Estimates from a network trained on simulations for possibly hypothetical materials (not simulated directly):

## TiN (001) on top of BaO (110) (rock salt structure)
ML-r2SCAN+rVV10 with HSE06 band edges results
Schottky barrier to the conduction band: -0.05 eV

## In3O6Pm (P2/m)
ML-r2SCAN meta-GGA results
enthalpy of formation: -2.27 eV/atom

## Ir5MnSi6 (Cmmm)
ML-r2SCAN meta-GGA results
predicted E_gap: 0.00 eV

## FrIn4Pt (P4/nmm)
ML-r2SCAN+rVV10 results
predicted E_gap: 0.00 eV

## AsNSr2Zn (P2_1/m)
ML-HSE06 hybrid DFT results
electronic dielectric constant: 7.15

## orthorhombic LaBO3 (101)/monoclinic As2Te3 (001) junction
ML-r2SCAN+rVV10 results
remark: this method failed a lab check
separation work: 0.41 J/m2

## Ca2SnZn5 (Cmcm)
ML-r2SCAN meta-GGA results
room-temperature resistivity: 38.3 micro-ohm cm

## Zr3SnO8 (I-42m)
ML-PBE0 results
electronic dielectric constant: 4.60

## amorphous 60.5In2O3-14.9Al2O3-24.6ZrO2 (mol%)
ML-r2SCAN meta-GGA results
remark: a learned potential made the glass
zero-frequency dielectric constant: 16.1

## Ge2NiY (Cmcm), pair of Ni_Ge and Ge_Ni antisite defects, charge: 0
ML-r2SCAN meta-GGA results
site-exchange energy for two neighboring atoms: 1.02 eV

## F12K4N3PuV3 (P4/mmm)
ML-r2SCAN meta-GGA results
enthalpy of formation: -2.88 eV/atom

## ScNbN2 (R-3m), (10-14) surface
ML-RPBE results
H2O adsorption energy (RPBE): -0.46 eV

## orthorhombic MgSiN2 (010)/rhombohedral Ga2O3 (10-11) junction, lattice match 2
ML-r2SCAN+rVV10 results
remark: this method failed a lab check
separation work: 2.54 J/m2

## crystalline Pd3MoN4/Al2O3
ML-r2SCAN meta-GGA results
remark: a learned potential made the glass; this method failed a lab check
effective gate work function φ_m,eff: 4.48 eV

## SrLa3MgH13 (C2/c)
ML-r2SCAN meta-GGA results
modulus of elasticity in shear: 36.0 GPa

## monolayer arsenene on Ir(110)
ML-r2SCAN+rVV10 results
unrelaxed W_sep: 3.41 J/m2